The accepted ML-estimated atomic volume of KCoOF3 is 15.70 Å³/atom.
Reminder to self: ML-estimated volume per atom of LiVH5C6S3 (#15) = 13.3 Å³.
Regarding HfNb2O8Zn, its ML-estimated volume per atom is 11.05 Å³.
We note that AgCsSb has an ML-estimated mean atomic volume of 34.9 Å³.
Recall that the ML-estimated mean atomic volume of AlCl4Tl (#62) is 30.0 Å³.